Surrogate-model predictions

cubic Bi2Ru2O7(100) grown on cubic Lu2Ti2O7(100); estimated r2SCAN+rVV10 (remark: this method failed a lab check: work of separation); work of separation W_sep: 1.64 J/m²
hexagonal ZrNi3(0001) grown on rhombohedral CdCN2(01-12); estimated r2SCAN+rVV10 (remark: this method failed a lab check: work of separation); work of separation W_sep: 1.47 J/m²
cubic NiSi2(110) grown on hexagonal AuSn(0001); estimated r2SCAN+rVV10; work of separation W_sep: 1.93 J/m²
tetragonal MnPt(101) grown on cubic ScPt3(100); estimated r2SCAN+rVV10; work of separation W_sep: 3.9 J/m²
TiO2-terminated BaTiO3(001) with a Pt(111) overlayer; estimated r2SCAN+rVV10 (remark: this method failed a lab check: a work of adhesion's change between two substrates); work of separation W_sep: 1.36 J/m²
LaB6(111) with a Nb(110) overlayer; estimated r2SCAN+rVV10 (remark: this method has passed no lab check, and failed one on pairs that react); work of separation W_sep: 3.44 J/m²
trigonal HfTe2(0001) grown on tetragonal Hf2Ge(112); estimated r2SCAN+rVV10; work of separation W_sep: 1.2 J/m²
cubic VRh3(100) grown on cubic SrS(100); estimated r2SCAN+rVV10 (remark: this method failed a lab check: work of separation); work of separation W_sep: 1.4 J/m²
tetragonal BaTe2(112) grown on rhombohedral MgCN2(01-12); estimated r2SCAN+rVV10; work of separation W_sep: 0.46 J/m²
orthorhombic Ru5Si3(010) grown on cubic Na(100); estimated r2SCAN+rVV10; work of separation W_sep: 1.64 J/m²
P63/m Nb3Se4(10-10) on Pmc21 ScAlN2(110) [wurtzite (10-10)]; estimated r2SCAN+rVV10 (remark: this method failed a lab check: work of separation); work of separation W_sep: 1.81 J/m²
hexagonal Er(10-10) grown on trigonal CaZn2P2(0001); estimated r2SCAN+rVV10 (remark: this method failed a lab check: work of separation); work of separation W_sep: 2.36 J/m²
hexagonal Cr2AlC(0001) grown on orthorhombic Y3Ge5(010); estimated r2SCAN+rVV10; work of separation W_sep: 3.34 J/m²
cubic SrPd2(111) grown on hexagonal Ti(10-11); estimated r2SCAN+rVV10; work of separation W_sep: 2.52 J/m²
trigonal CaCd2Sb2(0001) grown on cubic PbF2(111); estimated r2SCAN+rVV10; work of separation W_sep: 0.42 J/m²
P42/mnm V8N(110) on Im-3m Na(100); estimated r2SCAN+rVV10; work of separation W_sep: 1.28 J/m²
cubic ScAs(100) grown on tetragonal Hf5Te4(110); estimated r2SCAN+rVV10; work of separation W_sep: 1.08 J/m²
hexagonal PdTe(0001) grown on tetragonal BaS3(001); estimated r2SCAN+rVV10 (remark: this method failed a lab check: work of separation); work of separation W_sep: 0.93 J/m²
trigonal TiSe2(0001) grown on cubic Sc3InN(100); estimated r2SCAN+rVV10; work of separation W_sep: 1.81 J/m²
Cmcm YGe(010) on Pm-3m ScRh3(100); estimated r2SCAN+rVV10; work of separation W_sep: 3.88 J/m²
cubic ZnGa2O4(110) grown on cubic CuI(110); estimated r2SCAN+rVV10; work of separation W_sep: 0.77 J/m²
cubic Mo3Al2C(110) grown on cubic Pt(110); estimated r2SCAN+rVV10; work of separation W_sep: 5.56 J/m²
hexagonal TaSi2(10-11) grown on orthorhombic Rb2PtS2(011); estimated r2SCAN+rVV10 (remark: this method failed a lab check: work of separation); work of separation W_sep: 0.6 J/m²
hexagonal Os(10-11) grown on orthorhombic Ag3PSe4(010); estimated r2SCAN+rVV10 (remark: this method failed a lab check: work of separation); work of separation W_sep: 2.41 J/m²